crystal  space group  case  functional  remark  result
In0.9375Ga0.0625As0.9375Sb0.0625/In0.5Ga0.5Sb on GaAs(001)  -  -  ML-HSE06+SOC  this method failed a lab check  electron barrier from In0.9375Ga0.0625As0.9375Sb0.0625 into In0.5Ga0.5Sb 0.51 eV
Nb2TiB6  R-3m, #166  -  ML-DFT (r2SCAN)  -  average linear thermal expansivity at T = 300 K 5.6 ×10⁻⁶ K⁻¹
BaYMn2CrCu3O11  P4mm  -  ML-r2SCAN+U  -  predicted bandgap 0.00 eV
AlNbB  P-62m, #189  -  ML-DFT (r2SCAN)  without LO-TO splitting  highest Γ-point phonon frequency 663 cm⁻¹
WSc6O12  R-3, #148  hydrogen interstitial (H_i)  ML-DD-RSH-CAM  further charges may be stable  (+1/0) CTL above the VBM 4.38 eV
Cr2NbV3P6O24  P1, #1  -  ML-r2SCAN+U and HSE06  -  electronic part of the relative permittivity (εel) 3.28
amorphous As86Ti8Li6 oxide  -  -  an ML model of a learned potential  -  mass density (ρ) 3.57 g/cm³
silicon lithium calcium oxide glass (Li/(Si+Li+Ca) = 0.28, Ca/(Si+Li+Ca) = 0.22)  -  -  ML-r2SCAN with HSE06's shift  a learned potential made the glass; this method failed a lab check  predicted Tauc band gap 6.44 eV
In0.0625Al0.1875Ga0.75As/In0.25Al0.75As0.5Sb0.5 heterostructure, (001) orientation, at the in-plane lattice constant of GaSb  -  -  ML-HSE06+SOC  this method failed a lab check  hole barrier from In0.0625Al0.1875Ga0.75As into In0.25Al0.75As0.5Sb0.5 0.18 eV
SiAlON glass (24.2 at.% Si, 11.9 at.% Al, 59.5 at.% O and 4.5 at.% N)  -  -  ML-DFT (r2SCAN)  a learned potential made the glass  ΔEf -2.80 eV atom⁻¹
HgAg2Sm6  P4/nbm, #125  -  ML-DFT (r2SCAN)  -  shear modulus 19.1 GPa
ScInCoO4(001) slab  P2/m, #10  -  ML-DFT (r2SCAN)  -  IP 5.15 eV
hafnium tantalum aluminum oxide glass (Ta/(Hf+Ta+Al) = 0.32, Al/(Hf+Ta+Al) = 0.08)  -  -  ML-r2SCAN with HSE06's shift  a learned potential made the glass; this method failed a lab check  predicted Tauc band gap 4.94 eV
Sb  I41/amd  dilute Si solute  ML-DFT (r2SCAN)  -  solution energy relative to the elemental solute 0.64 eV
Y7SbP5  Cmcm  -  ML-r2SCAN+rVV10  -  unscreened plasma frequency 2.16 eV
SmZn2RuB2  Cmmm  (221) surface  ML-DFT (r2SCAN)  -  E_surf 1.62 J/m²